Formula	Space group	Method	Estimated band gap [eV]
SbRbS$_{2}$	R3m	ML-r2SCAN+rVV10	1.6
Pt3SnO8	P2/m	ML-r2SCAN	0.8
Ca2In2O5	C2	ML-r2SCAN	2.3
P$_{3}$H$_{9}$N$_{3}$O$_{2}$	P2$_{1}$2$_{1}$2$_{1}$	ML-r2SCAN+rVV10	5.0